Estimates, from a fitted model

compound | ML-estimated atomic volume Ω [Å³]
intermetallic Co$_2$Bi (Pnma), 15.1
F$_6$O$_2$SSb, 15.1
Cs2NaNbS4, 33
H3AuC3Br2O2, 15.8
Li$_2$Fe$_9$SnO$_2$F$_5$, 11.5
Sr$_2$Cd$_2$Fe$_{12}$O$_{22}$ (strontium cadmium iron oxide), 11.4
dipotassium hexafluorostannate (K$_2$SnF$_6$), 15.2
Sr19Si7Ag8, 32
CrInTe$_3$ (chromium indium telluride), 29
LaRh$_4$Sb$_{12}$ (lanthanum rhodium antimonide), 24
GaP2H27B8SC6, 10.2
CrC$_4$H$_{10}$IrO$_2$ (Pnma), 9.5
CsSbO$_2$F$_2$ (Pnma), 18.4
LiEr$_5$H$_2$Se$_9$ (P2$_1$/c), 22
Rb$_3$Re$_2$Cl$_{10}$O, 28
BaCd0.4Ca0.6AlF7 (P2/c), 13.4
YbAg$_{0.95}$H$_{0.05}$O$_2$ (R$\bar{3}$m), 14.9
intermetallic MnCdZn$_2$, 16.2
Ho2TeP2N2O10, 13.6
CeInSi (cerium indium silicide), 24
YbZr4Ni, 22
Cs$_3$TmTi$_{12}$Fe$_3$IO$_{12}$ (P6$_3$22), 15.5
Rb5NiO4, 22
YNi$_3$B$_2$ (yttrium nickel boride), 11.4
NdCoBi$_5$O$_{10}$ (neodymium cobalt bismuth oxide), 15.3
K3Na2SiN3, 16.8
AgPH$_5$C$_2$SI, 15.5
ErCo2B2N, 10.4
Pr$_2$MgRuO$_6$ (praseodymium magnesium ruthenium oxide), 12.1
Sn$_2$OS, 21
CsRuC$_2$ (cesium ruthenium carbide), 24
BaAg2Pb2, 28